These calculated values have been blurred a little, so none is exact

Compound & Space group & Case & Functional & Remark & Result \\
\hline
alpha-Al2O3 & R-3c & Zn on Al's site next to a vacancy of O & approximate HSE06 & at or just beyond a band edge in HSE06 & (−/2−) defect level above the top of the valence band 8.67 eV \\
sphalerite-type cadmium telluride & - & H$_{\mathrm{i}}$–In$_{\mathrm{Cd}}$ complex & approximate HSE06 & - & (2+/0) defect level above the top of the valence band 0.9 eV \\
monoclinic HfO2 & P21/c & S on O's site next to interstitial H & approximate HSE06 & a level of S_O–H_i may be missing & binding energy E$_b$ for S$_{\mathrm{O}}^{×}$ + H$_{\mathrm{i}}^{•}$ -> (S$_{\mathrm{O}}$–H$_{\mathrm{i}}$)$^{•}$ (isolated defects minus complex) 0.13 eV \\
2H-aluminum nitride & - & v$_{\mathrm{N}}$–Y$_{\mathrm{Al}}$ complex & approximate HSE06 & - & binding energy E$_b$ for p-type limit, E$_F$ = E$_v$ (isolated defects minus complex) 0.97 eV \\
c-silicon & - & Cu$_{\mathrm{i}}$–Sn$_{\mathrm{Si}}$ complex & approximate HSE06 & - & binding energy E$_b$ for n-type limit, E$_F$ = E$_c$ (isolated defects minus complex) 0.33 eV \\
4H-SiC & P63mc & Mg on Si's site next to vanadium (V, which isn't a vacancy) on Si's site & approximate HSE06 & - & (+/0) defect level above the top of the valence band 0.43 eV \\
bixbyite indium(III) oxide & - & H$_{\mathrm{i}}$–C$_{\mathrm{O}}$ complex & approximate HSE06 & - & (+/−) defect level below the bottom of the conduction band 0.07 eV \\
zinc-blende boron nitride & F$\bar{4}$3m, cubic & migration of the Cl interstitial, -1 charge state & approximate r2SCAN & The final single points moved r2SCAN's barrier by +0.13 eV, so it depends on the k-points, or on which electronic state a run finds; At the highest saddle the closed shell isn't the lowest electronic state; If the spin changes on the way, to 2 unpaired electrons, the barrier in r2SCAN in the smaller cell could be as low as 2.69 eV & 3D migration barrier 3.04 eV \\
wurtzite BeO & P63mc & Li on Be's site next to Li on Be's site & approximate HSE06 & - & (0/−) defect level above the top of the valence band 1.09 eV \\
wurtzite gallium(III) nitride & P6$_3$mc, hexagonal & Zn$_{\mathrm{Ga}}$–O$_{\mathrm{N}}$ complex & approximate HSE06 & - & binding energy E$_b$ for neutral pair from neutral constituents (isolated defects minus complex) 3.76 eV \\
rutile germania & P4$_2$/mnm, tetragonal & N$_{\mathrm{O}}$–Al$_{\mathrm{Ge}}$ complex & approximate HSE06 & Al_Ge–N_O(+3) has rearranged away from the named sites; the host may rearrange around N_O(+4) & binding energy E$_b$ for Al$_{\mathrm{Ge}}$′ + N$_{\mathrm{O}}^{••••}$ -> (Al$_{\mathrm{Ge}}$–N$_{\mathrm{O}}$)$^{•••}$ (isolated defects minus complex) 2.42 eV \\
monoclinic ZrO2 & P21/c & Ga on Zr's site next to Nb on Zr's site & approximate HSE06 & - & (−/2−) defect level above the top of the valence band 4.47 eV \\
quartz (silicon dioxide) & P3$_2$21, trigonal & N$_{\mathrm{O}}$–Al$_{\mathrm{Si}}$ complex & approximate HSE06 & - & (−/2−) defect level above the top of the valence band 5.64 eV \\
monoclinic gallium(III) oxide & - & N$_{\mathrm{O}}$–Li$_{\mathrm{Ga}}$ complex & approximate HSE06 & - & binding energy E$_b$ for Li$_{\mathrm{Ga}}$′ + N$_{\mathrm{O}}^{•}$ -> (Li$_{\mathrm{Ga}}$–N$_{\mathrm{O}}$)$^{×}$ (isolated defects minus complex) 1.55 eV \\
ordered crystalline IGZO & P2/m, monoclinic & migration of the Au interstitial, +1 charge state & approximate r2SCAN & r2SCAN's barrier changed by +0.31 eV from the smaller supercell to the larger, so it may not be converged in the cell's size & E$_{mig}$ along [0 1 0] 1.28 eV \\
zinc-blende gallium(III) arsenide & F$\bar{4}$3m, cubic & Ga$_{\mathrm{As}}$–As$_{\mathrm{Ga}}$ complex & approximate HSE06 & - & (0/2−) defect level above the top of the valence band 1.14 eV \\